Predictions of a model fitted to DFT (not calculations):

When a (011)-oriented YMg7Zn2Cu6 surface in Pm is calculated with ML-r²SCAN, the work function Φ is 3.59 eV.
When a (20-23)-oriented PtTi5N4 surface in P63/mmc is calculated with ML-r²SCAN, the work function Φ is 3.47 eV.
We ran ML-r²SCAN on the (110) surface of ZrCu2Si2 in I4/mmm and found that its work function Φ is 4.44 eV.
We ran ML-GGA-PBEsol on a (012)-oriented SmRhZn4 surface in Pmma and found that its work function Φ is 3.83 eV.
We ran ML-r²SCAN on a (011)-oriented Dy2Ga2Al surface in Immm and found that its work function Φ is 3.57 eV.
When a (01-11)-oriented Y3N2 surface in P-3m1 is calculated with ML-r2SCAN+D4, the work function Φ is 2.58 eV.
When the (11-20) surface of YIn11N12 in P3m1 is calculated with ML-r2SCAN+rVV10, the work function Φ is 4.70 eV.
When a (211)-oriented Ti3Sn surface in Pm-3n is calculated with ML-r²SCAN, the work function Φ is 3.82 eV.
We ran ML-r²SCAN on the (001) surface of KPtS2O9 in P-1 and found that its work function Φ is 6.63 eV.
We ran ML-r²SCAN on a (114)-oriented SrPtGa6 surface in P4/mmm and found that its work function Φ is 4.04 eV.
We ran ML-r²SCAN on a (001)-oriented Y3Cu4Ge4 surface in Immm and found that its work function Φ is 3.21 eV.
When a (100)-oriented Co8RhS8 surface in Fm-3m is calculated with ML-r²SCAN, the work function Φ is 4.92 eV.
When a (100)-oriented LaNi4Ag surface in F-43m is calculated with ML-r²SCAN, the work function Φ is 3.95 eV.
We ran ML-r²SCAN on a (103)-oriented CaCo2Ge2 surface in I4/mmm and found that its work function Φ is 3.99 eV.
When a (201)-oriented Tb4TmGe2Te3 surface in P4/mmm is calculated with ML-r2SCAN+rVV10, the work function Φ is 3.60 eV.
When a (312)-oriented MgTi4Pt5 surface in P4/mmm is calculated with ML-r²SCAN, the work function Φ is 4.12 eV.